A fitted model's guesses (not simulated directly).

Task: estimate the ML-HSE06 hybrid DFT result for Ba3HfSn3Br6F12 [P1].
Answer: estimated electronic band gap 3.91 eV

Task: estimate the ML-HSE06 hybrid DFT result for Ni2AsS2 [P6_3/mmc].
Answer: estimated electronic band gap 0.00 eV

Q: What does ML-HSE06 hybrid DFT give for Cs2SiGe2Te6S2 [Ibam]?
A: The estimated electronic band gap is 1.68 eV.

Q: What does ML-HSE06 hybrid DFT give for C8Si16O47S [P1]?
A: The estimated electronic band gap is 6.61 eV.

Q: What does ML-HSE06 hybrid DFT give for La2YTlSe5 [I4mm]?
A: The estimated electronic band gap is 1.17 eV.

Q: What does ML-HSE06 hybrid DFT give for Sr3Ni2TeF14 [P-1]?
A: The estimated electronic band gap is 5.10 eV.

Task: estimate the ML-HSE06 hybrid DFT result for La3InO6 [Ia-3].
Answer: estimated electronic band gap 2.87 eV

Q: What does ML-HSE06 hybrid DFT give for InGa2Si3Au3O15 [Cmmm]?
A: The estimated electronic band gap is 3.20 eV.

Task: estimate the ML-HSE06 hybrid DFT result for CeTc2Ge2 [P4/nmm].
Answer: estimated electronic band gap 0.00 eV

Q: What does ML-HSE06 hybrid DFT give for C16Li13BrN2O3 [Cc]?
A: The estimated electronic band gap is 2.12 eV.

Q: What does ML-HSE06 hybrid DFT give for Al4FeOS6 [Cm]?
A: The estimated electronic band gap is 2.84 eV.

Q: What does ML-HSE06 hybrid DFT give for NaLaTe2 [C2/m]?
A: The estimated electronic band gap is 1.96 eV.